Predictions of a model fitted to DFT.

We ran ML-r2SCAN+rVV10 on the (111) surface plane of RbPrSe4 [P4/nbm] (remark: 4f levels left out) and found that its valence band maximum below the vacuum level is 4.2 eV. We ran ML-r2SCAN+rVV10 on the (010) surface plane of C9H6O7Sr [P-1] and found that its valence band maximum below the vacuum level is 6.0 eV. When the (100) surface plane of Mg30MnNbO32 [P4/mmm] is calculated with ML-r2SCAN+U, the valence band maximum below the vacuum level is 2.3 eV. We ran ML-r2SCAN+rVV10 on the (102) surface plane of indium antimonide [P-421m] and found that its valence band maximum below the vacuum level is 4.7 eV.